Estimates from a network trained on simulations for possibly hypothetical materials

Compound & Symmetry & Functional & Remark & Highest zone-center phonon [cm⁻¹] \\
\hline
orthorhombic Dy$_2$ZnGeO$_6$ & No. 26 & ML-HSE & without LO-TO splitting & 766 \\
triclinic NaBaB$_9$O$_{15}$ & No. 1 & ML-r²SCAN & without LO-TO splitting & 1550 \\
orthorhombic Zn$_2$GeTe$_4$ & No. 62 & ML-HSE & without LO-TO splitting & 244 \\
hexagonal GdPdP & No. 194 & ML-r²SCAN & without LO-TO splitting & 299 \\
orthorhombic LuBi$_5$Te$_7$S$_2$ & No. 36 & ML-r2SCAN+rVV10 & without LO-TO splitting & 264 \\
TlV5Te8 & Cm & ML-r²SCAN & without LO-TO splitting & 254 \\
Ca2SbAs2PO12 & P312 & ML-r2SCAN+rVV10 & without LO-TO splitting & 903 \\
tetragonal BaCo$_2$Mn$_2$O$_8$ & No. 142 & ML-r2SCAN+U & without LO-TO splitting & 733 \\
rhombohedral W$_3$TeSe$_{12}$ & No. 148 & ML-r2SCAN+U & without LO-TO splitting & 283 \\
orthorhombic NdAgSnS$_4$ & No. 74 & ML-r²SCAN & without LO-TO splitting & 334 \\
monoclinic Mg$_3$SnO$_5$ & No. 12 & ML-r²SCAN & without LO-TO splitting & 693 \\
hexagonal praseodymium(III) hydroxide (Pr(OH)$_3$) & No. 176 & ML-r²SCAN & without LO-TO splitting & 3775 \\
tetragonal SrTe$_2$ & No. 140 & ML-r2SCAN+rVV10 & without LO-TO splitting & 182 \\
tetragonal MnCo$_5$Zn$_4$ & No. 123 & ML-r²SCAN & without LO-TO splitting & 292 \\
monoclinic Na$_2$ZnGeSe$_4$ & No. 7 & ML-r2SCAN+rVV10 & without LO-TO splitting & 289 \\
Be2Fe3S4 & C2/m & ML-r²SCAN & without LO-TO splitting & 595 \\
rhombohedral Ca$_3$SeO$_6$ & No. 148 & ML-r²SCAN & without LO-TO splitting & 720 \\
rhombohedral CsTlPb(CO$_3$)AtF & No. 160 & ML-r2SCANh & without LO-TO splitting & 1503 \\
monoclinic Ba$_3$B$_4$PbS$_{10}$ & No. 15 & ML-r²SCAN & without LO-TO splitting & 873 \\
orthorhombic Sr$_2$BrF$_3$ & No. 20 & ML-r²SCAN & without LO-TO splitting & 348 \\
orthorhombic chromium monosulfide (CrS) & No. 62 & ML-r²SCAN & without LO-TO splitting & 351 \\
tetragonal BaTb$_2$In$_2$O$_7$ & No. 136 & ML-r²SCAN & without LO-TO splitting & 692 \\
tetragonal MnBiAlTe$_4$ & No. 82 & ML-r2SCAN+rVV10 & without LO-TO splitting & 311 \\
triclinic Sr$_2$Li$_9$CaCu$_3$Te$_9$ & No. 2 & ML-r2SCAN+rVV10 & without LO-TO splitting & 374 \\
BaAu2SnTe4 & Fmm2 & ML-r2SCAN+rVV10 & without LO-TO splitting & 191 \\
tetragonal RbCa$_7$W$_7$ReO$_{32}$ & No. 81 & ML-r²SCAN & without LO-TO splitting & 964 \\
rhombohedral Ba$_3$Sc$_4$O$_9$ & No. 166 & ML-r²SCAN & without LO-TO splitting & 721 \\
orthorhombic SrN$_3$ & No. 41 & ML-r2SCAN+rVV10 & without LO-TO splitting & 1908 \\
La3CuSnS7 & P63 & ML-r²SCAN & without LO-TO splitting & 386 \\
BaSr2HgSe4 & P212121 & ML-r2SCAN+rVV10 & without LO-TO splitting & 198 \\
CuTa2O6 & Pmmm & ML-r²SCAN & without LO-TO splitting & 892 \\
BaLaNdO4 & P21/c & ML-r²SCAN & without LO-TO splitting & 566 \\